The material of interest, Zn0.95Cu0.05O, has an ML-estimated energy gap of 3.03 electron-volts.